Estimates from a network trained on simulations for known or invented materials (not simulated directly)

tetragonal Zr4IrPd [P4/mmm, #123] was studied in ML-r2SCAN, where its plasma frequency equals 4.1 eV. Within ML-r2SCAN, monoclinic Ba2N2Te [C2/m, #12] is found to have a hole mass of 2.4 m_e. Within ML-HSE06, tetragonal In4GaP5 [I-4m2, #119] is found to have a predicted band gap of 1.5 eV. the (112) monoclinic CaLa2GeO6 surface [P21/c, #14] was studied in ML-r2SCAN, where its ionization potential equals 5.8 eV. La2CoZrO6 [P21/c] was studied in ML-r2SCAN+U, where its hole mass equals 7 m_e. Within ML-r2SCAN+rVV10, the (101) monoclinic HfTiMnNiAl2 surface [P21/m, #11] is found to have a work function of 4.1 eV. triclinic K3NaP2O7 [P-1, #2] was studied in ML-PBEsol, where its shear modulus equals 18 GPa. Within ML-r2SCAN, cubic Ag3Au(SO4)Se [P213, #198] is found to have an energy of formation of -0.6 eV per atom. Within ML-LDA, the (101) tetragonal Ti2NiBi surface [I41/amd, #141] is found to have a work function of 4.2 eV. Within ML-HSE06, the (10-11) rhombohedral Ba2NiB6O12 surface [R-3, #148] (from the bulk band edges) is found to have an ionization potential of 7.5 eV. Ca3Cu4P4 [I-43m] was studied in ML-r2SCAN, where its bulk modulus equals 86 GPa. orthorhombic YMnGa [Pnma, #62] was studied in ML-r2SCAN, where its shear modulus equals 52 GPa.